Machine-learning estimates, not calculations

crystal, method, remark, work of separation [J/m²]
Nb3Si2(110)/Ge4As2Te7(0001), ML-r2SCAN+rVV10, this method failed a lab check: work of separation, 1.65
P6/mmm LaZn5(11-21) on Pm-3m NdZn(110), ML-r2SCAN+rVV10, -, 2.17
P6222 NbSi2(0001) on Pm-3m ScPd3(111), ML-r2SCAN+rVV10, -, 3.81
MgTe(10-10)/tetragonal HfO2(001), ML-r2SCAN+rVV10, -, 0.69
PtSb(10-10)/InGaAs2(001) [zincblende (100)], ML-r2SCAN+rVV10, this method failed a lab check: work of separation, 0.68
Ru(0001) on VN(110) (rock salt structure), ML-r2SCAN+rVV10, "this method has passed no lab check, and failed one on pairs that react", 4.28
SiC(110) (F-43m)/Ba3In2O6(001), ML-r2SCAN+rVV10, -, 1.59
β-W(100)/ScB12(110), ML-r2SCAN+rVV10, -, 5.25
trigonal SiO2(10-10)/Cs2PtC2(11-20), ML-r2SCAN+rVV10, -, 1.41
CrO2(110)/NiAl(110), ML-r2SCAN+rVV10, -, 2.23
CoPt(100)/CaPtF6(01-12), ML-r2SCAN+rVV10, this method failed a lab check: work of separation, 1.48
Ce(001)–Si-terminated V3Si(111) (A15 type) interface, ML-r2SCAN+rVV10, "this method has passed no lab check, and failed one on pairs that react", 3.2
Pd(111)/Rh(100), ML-r2SCAN+rVV10, -, 4.25
CoSi2(111)/hexagonal GaN(0001)B, ML-r2SCAN+rVV10, this method failed a lab check: work of separation, 2.28
P63/mmc Zn(0001) on Fm-3m BaO(100), ML-r2SCAN+rVV10, this method failed a lab check: work of separation, 0.77
Ta2AlC(0001)/NiSb(10-10), ML-r2SCAN+rVV10, -, 3.27
MoB2(01-12)/NaHF2(11-20), ML-r2SCAN+rVV10, this method failed a lab check: work of separation, 0.94
Ac(111)/Tl2PtCl6(111), ML-r2SCAN+rVV10, this method failed a lab check: work of separation, 2.34
Gd2BiO2(001)/Cu2S(101), ML-r2SCAN+rVV10, this method failed a lab check: work of separation, 2.65
Pd3B(110)/AuSn4(010), ML-r2SCAN+rVV10, -, 2.11
P63/mmc Ti(10-10) on Cmcm BaZnOS(010), ML-r2SCAN+rVV10, this method failed a lab check: work of separation, 1.33
InP(100)/SrMg2Bi2(0001), ML-r2SCAN+rVV10, -, 1.22
fcc Co(111)/PdS(001), ML-r2SCAN+rVV10, this method failed a lab check: work of separation, 2.6
CuInSe2(110)/Tl2PtCl6(100), ML-r2SCAN+rVV10, -, 0.26
β-W(110)/NbFeSb(110), ML-r2SCAN+rVV10, this method failed a lab check: work of separation, 4.05
Pmmn Cu3Sn(001) on Pca21 Bi2MoO6(100), ML-r2SCAN+rVV10, this method failed a lab check: work of separation, 0.63
FeCo(110)/BaCO3(001), ML-r2SCAN+rVV10, this method failed a lab check: work of separation, 0.4
NbC(100)/NbTe2(20-1), ML-r2SCAN+rVV10, -, 0.94
P4/mmm NbIr(101) on P-3m1 Hf2N2S(0001), ML-r2SCAN+rVV10, this method failed a lab check: work of separation, 2.5
fcc Co(111)/Ba3In2O6(001), ML-r2SCAN+rVV10, this method failed a lab check: work of separation, 0.94
Al(100)/Cu2HgSiS4(010), ML-r2SCAN+rVV10, this method failed a lab check: work of separation, 0.79
P63/mmc Be(10-10) on C2/m NbSb2(10-1), ML-r2SCAN+rVV10, -, 1.35